Formula & Space group & Theory & Poisson coefficient \\
\hline
Dy5Mo2O12 & C2 & ML-r2SCAN+U & 0.309 \\